Estimated by a model fitted to DFT

crystal; method; remark; result
cubic Mo(110) on a rhombohedral Ni3C(01-12) substrate; surrogate r2SCAN+rVV10; -; work of separation (WoS) 5.02 J m⁻²
Mo(110)/B-terminated TaB2(0001) (aluminium diboride type); surrogate r2SCAN+rVV10; this method has passed no lab check, and failed one on pairs that react; interfacial cleavage energy 4.75 J m⁻²
cubic FeCo(110) on an orthorhombic YSi(010) substrate; surrogate r2SCAN+rVV10; -; work of separation (WoS) 2.65 J m⁻²
orthorhombic ZrSi2(021) on a cubic CeO2(110) substrate; surrogate r2SCAN+rVV10; this method failed a lab check: work of separation; work of separation (WoS) 1.35 J m⁻²
rhombohedral La4Ti3O12(10-14) on a tetragonal BiOCl(001) substrate; surrogate r2SCAN+rVV10; -; work of separation (WoS) 0.35 J m⁻²
P42/mnm MoO2(100) on Pm-3m YZn(110); surrogate r2SCAN+rVV10; -; work of separation (WoS) 2.96 J m⁻²
hexagonal Ho(10-11) on a hexagonal Pt2Ge(10-10) substrate; surrogate r2SCAN+rVV10; -; work of separation (WoS) 4.13 J m⁻²
hexagonal TaSi2(10-11) on a cubic Rh2P(111) substrate; surrogate r2SCAN+rVV10; -; work of separation (WoS) 3.15 J m⁻²
tetragonal NbP(001) on a tetragonal MnIr(110) substrate; surrogate r2SCAN+rVV10; -; work of separation (WoS) 4.34 J m⁻²
Immm Sr2PdO3(001) on P213 RuGe(100); surrogate r2SCAN+rVV10; -; work of separation (WoS) 0.87 J m⁻²
I4/mcm Ta2Si(211) on P-4m2 InGaSb2(100) [zincblende (110)]; surrogate r2SCAN+rVV10; this method failed a lab check: work of separation; work of separation (WoS) 1.97 J m⁻²
Cd(0001)/AlF3(10−10) (rhombohedral trifluoride type); surrogate r2SCAN+rVV10; this method failed a lab check: a work of adhesion's change between two substrates; interfacial cleavage energy 0.24 J m⁻²
P21 HfZrO4(001) [ferroelectric hafnia (100)] on F-43m BN(100); surrogate r2SCAN+rVV10; -; work of separation (WoS) 5.08 J m⁻²
orthorhombic Ta5B6(111) on a cubic ScAl3(100) substrate; surrogate r2SCAN+rVV10; -; work of separation (WoS) 3.16 J m⁻²
monoclinic Pt3Si(10-1) on a cubic RbCl(100) substrate; surrogate r2SCAN+rVV10; this method failed a lab check: work of separation; work of separation (WoS) 0.65 J m⁻²
cubic Cs2SnCl6(100) on a cubic SrCl2(110) substrate; surrogate r2SCAN+rVV10; -; work of separation (WoS) 0.19 J m⁻²
hexagonal Ti(10-10) on a cubic TiRe(110) substrate; surrogate r2SCAN+rVV10; -; work of separation (WoS) 4.96 J m⁻²
Fd-3m LaRu2(100) on Pmc21 AlInN2(010) [wurtzite (10-10)]; surrogate r2SCAN+rVV10; this method failed a lab check: work of separation; work of separation (WoS) 2.86 J m⁻²
I-42m Cu2ZnGeS4(110) on F-43m ScNiBi(110); surrogate r2SCAN+rVV10; -; work of separation (WoS) 1.34 J m⁻²
orthorhombic AgCuS(010) on a cubic ThNiSn(110) substrate; surrogate r2SCAN+rVV10; -; work of separation (WoS) 2.11 J m⁻²
cubic SrTiO3(100) on a hexagonal MgTe(11-20) substrate; surrogate r2SCAN+rVV10; -; work of separation (WoS) 0.81 J m⁻²
Pm-3m SmRh(111) on Fm-3m Pt(111); surrogate r2SCAN+rVV10; -; work of separation (WoS) 3.91 J m⁻²
orthorhombic InBr(110) on a tetragonal CdZnTe2(100) [zincblende (110)] substrate; surrogate r2SCAN+rVV10; -; work of separation (WoS) 0.59 J m⁻²
hexagonal YGa2(11-20) on a hexagonal Tl(10-11) substrate; surrogate r2SCAN+rVV10; -; work of separation (WoS) 1.33 J m⁻²
P42/nmc HfO2(001) on I-42d SiO2(101); surrogate r2SCAN+rVV10; -; work of separation (WoS) 2.63 J m⁻²
cubic LuPd(110) on a tetragonal MnF2(100) substrate; surrogate r2SCAN+rVV10; this method failed a lab check: work of separation; work of separation (WoS) 2.09 J m⁻²
tetragonal Zr5Te4(110) on a tetragonal Sr2ZnN2(001) substrate; surrogate r2SCAN+rVV10; this method failed a lab check: work of separation; work of separation (WoS) 1.2 J m⁻²
hexagonal Ti(0001) on a cubic NiSi2(110) substrate; surrogate r2SCAN+rVV10; -; work of separation (WoS) 4.14 J m⁻²
hexagonal Os(10-10) on a cubic Pd(100) substrate; surrogate r2SCAN+rVV10; -; work of separation (WoS) 5.15 J m⁻²
hexagonal Ho(10-10) on a tetragonal Pt2Si(100) substrate; surrogate r2SCAN+rVV10; -; work of separation (WoS) 3.98 J m⁻²
P-421c Pd4S(110) on P4/mmm K2PdCl4(100); surrogate r2SCAN+rVV10; this method failed a lab check: work of separation; work of separation (WoS) 0.88 J m⁻²
Amm2 BaTiO3(100) on P-3m1 La2O2S(01-11); surrogate r2SCAN+rVV10; -; work of separation (WoS) 1.51 J m⁻²